V3Ru on amorphous ZrO2 / ML-r²SCAN (remark: a learned potential made the glass; this method failed a lab check) / effective workfunction Φ_eff: 4.0 eV
hexagonal NdRu2Al3 (space group P6/mmm), neutral vacancy on the aluminum sublattice (V_{Al}), aluminum chemical potential at its upper limit / ML-r²SCAN / defect formation enthalpy ΔHf: 2.7 eV
Ba3AuN (space group P21/m), neutral N vacancy, N-rich / ML-r²SCAN / defect formation enthalpy ΔHf: 1.2 eV
hexagonal barium manganese trioxide (BaMnO3) (space group P63/mmc), neutral vacancy on the oxygen sublattice (V_{O}), oxygen chemical potential at its upper limit / ML-r2SCAN+U / defect formation enthalpy ΔHf: 3.3 eV
triclinic BiZnF10 (space group P-1) / ML-r2SCAN and r2SCAN+rVV10 / static dielectric constant: 7
amorphous GaTaSe (atomic ratio Ga:Ta:Se = 24:14:62) / ML-r2SCAN with HSE06's shift (remark: a learned potential made the glass; this method failed a lab check) / predicted optical gap E_opt from Tauc extrapolation: 1.8 eV
hexagonal NaSnP (space group P63mc), nitrogen-for-phosphorus substitution (N_{P}) / ML-HSE (remark: further charges may be stable) / (0/−1) CTL above the VBM: 1.3 eV
LaPtPO (space group P-1) / ML-HSE / predicted band gap Eg: 0.0 eV
a-Ge0.6Al0.4O1.8 on top of Ga2AsP / ML-r2SCAN with hybrid band edges (remark: a learned potential made the glass; this method failed a lab check) / CBO (insulator − the semiconductor): 0.9 eV
tetragonal Mg2PtIn (space group P4/mmm) / ML-r²SCAN / plasma energy ħω_p: 7.5 eV
monoclinic Sr2Fe3O8(100) surface (space group C2/m) / ML-r²SCAN / r²SCAN adsorption energy of H: -1.0 eV
monoclinic BaZn2Te3O8Cl2 (space group P21/c) / ML-r2SCAN+U+rVV10 / hole effective mass mh*: 6 m₀
monoclinic Co2PtSnO6 (space group P21/c), nickel-for-cobalt substitution (Ni_{Co}) / ML-r2SCAN with HSE06 band edges (remark: further charges may be stable) / (+1/0) CTL above the VBM: 0.6 eV
KSc4S8 (space group P-6m2) / ML-r²SCAN / B0: 31 GPa
tetragonal CaNi2P2 (space group I4/mmm) / ML-r²SCAN / intrinsic resistivity at 300 K: 16 μΩ-cm
amorphous NiZrB (atomic ratio Ni:Zr:B = 54:19:27) / ML-r²SCAN (remark: a learned potential made the glass) / mass density: 7.6 g/cm3